Rough figures, taken from calculations and perturbed at random

| crystal | case | method | complex binding energy, Fe_Ga(0) + v_N(+2) → Fe_Ga–v_N(+2) [eV] |
|---|---|---|---|
| wurtzite GaN | Fe on Ga's site next to a vacancy of N | approximate HSE06 | 0.55 |